Properties predicted by machine learning for real and hypothetical materials (not calculations):

We ran ML-HSE06+SOC on the interface of InxGa1−xP (x = 0.9375) with Zn0.3125Mg0.6875S0.875Te0.125 on a (110) GaAs substrate (remark: this method failed a lab check) and found that its conduction band step from the first layer to the second layer is 0.5 eV.
When Hg0.4375Mg0.5625Se/In0.125Al0.625Ga0.25As0.5Sb0.5 on InP(001) is calculated with ML-HSE06+SOC (remark: this method failed a lab check), the conduction band step from the first layer to the second layer is 1.1 eV.
We ran ML-HSE06+SOC on the interface of AlAs1−xSbx (x = 0.3125) with InxGa1−xAs (x = 0.4375) on a (001) InP substrate (remark: this method failed a lab check) and found that its conduction band step from the first layer to the second layer is -0.7 eV.
When the interface of Al0.6875Ga0.3125As0.5P0.5 with InAs0.375P0.375Sb0.25 on a (001) InAs substrate is calculated with ML-HSE06+SOC (remark: this method failed a lab check), the conduction band step from the first layer to the second layer is -0.4 eV.
When the interface of InxGa1−xN (x = 0.25) with In0.125Al0.5Ga0.375N on a (0001) AlN substrate is calculated with ML-HSE06+SOC (remark: this method failed a lab check), the conduction band step from the first layer to the second layer is 0.9 eV.
When AlAs0.9375P0.0625/In0.375Al0.375Ga0.25As on Ge(110) is calculated with ML-HSE06+SOC (remark: this method failed a lab check), the conduction band step from the first layer to the second layer is 0.0 eV.
We ran ML-HSE06+SOC on the interface of ZnxCd1−xSe (x = 0.5625) with silicon on a (001) InP substrate (remark: this method failed a lab check) and found that its conduction band step from the first layer to the second layer is -0.4 eV.
When the interface of Al0.625Ga0.375As0.875P0.125 with AlAs1−xPx (x = 0.125) on a (001) AlAs0.9375Sb0.0625 substrate is calculated with ML-HSE06+SOC (remark: this method failed a lab check), the conduction band step from the first layer to the second layer is -0.2 eV.